Estimated by a model fitted to DFT

- P63/mmc Lu(10-11) on P6/mmm TiB2(10-11): ML-r2SCAN+rVV10 work of separation W<sub>sep</sub> 3.41 J/m^2
- orthorhombic SrNbO<sub>3</sub> (100)/orthorhombic MoO<sub>3</sub> (100): ML-r2SCAN+rVV10 (remark: this method failed a lab check: work of separation) work of separation W<sub>sep</sub> 3.3 J/m^2
- cubic Bi<sub>2</sub>Ir<sub>2</sub>O<sub>7</sub> (111)/hexagonal Mg (0001): ML-r2SCAN+rVV10 work of separation W<sub>sep</sub> 3.07 J/m^2
- orthorhombic HfSi<sub>2</sub> (001)/cubic Th (100): ML-r2SCAN+rVV10 work of separation W<sub>sep</sub> 2.81 J/m^2
- cubic Mg<sub>2</sub>Sn (111)/cubic PbS (110): ML-r2SCAN+rVV10 work of separation W<sub>sep</sub> 0.79 J/m^2
- Pm-3n V3Ge(111) on R-3m NaTmS2(0001): ML-r2SCAN+rVV10 (remark: this method failed a lab check: work of separation) work of separation W<sub>sep</sub> 1.38 J/m^2
- hexagonal Co (10-10)/cubic NbC (100): ML-r2SCAN+rVV10 work of separation W<sub>sep</sub> 2.86 J/m^2
- cubic Rh (100)/rhombohedral NiS (02-21): ML-r2SCAN+rVV10 work of separation W<sub>sep</sub> 3.17 J/m^2
- cubic Pt (110)/monoclinic Sc<sub>2</sub>Si<sub>2</sub>O<sub>7</sub> (110): ML-r2SCAN+rVV10 (remark: this method failed a lab check: work of separation) work of separation W<sub>sep</sub> 1.13 J/m^2
- tetragonal BaS<sub>3</sub> (101)/orthorhombic Ba<sub>2</sub>ZnBi<sub>2</sub> (110): ML-r2SCAN+rVV10 work of separation W<sub>sep</sub> 0.64 J/m^2
- cubic TiRe (110)/monoclinic LaTaO<sub>4</sub> (100): ML-r2SCAN+rVV10 (remark: this method failed a lab check: work of separation) work of separation W<sub>sep</sub> 1.67 J/m^2
- cubic ZrW<sub>2</sub> (111)/hexagonal YCo<sub>5</sub> (11-21): ML-r2SCAN+rVV10 work of separation W<sub>sep</sub> 4.8 J/m^2